{"formula": "NaLuWMoO8", "sg": "I-4", "xc": "ML-r²SCAN", "VB1–VB2 splitting [eV]": 0.004}
{"formula": "orthorhombic In4GaGeO", "sg": "Cmcm", "xc": "ML-r²SCAN", "cohesive energy Ec [eV/atom]": 3.02}
{"formula": "tetragonal SrMnAsF", "sg": "P4/nmm", "xc": "ML-r²SCAN", "elastic modulus c33 [GPa]": 86}
{"formula": "orthorhombic Ta5Nb10Cr18Sn3", "sg": "Immm", "xc": "ML-r²SCAN", "remark": "probably metallic, and in good metals electrons carry most of the heat", "κL,min [W/(m K)]": 1.00}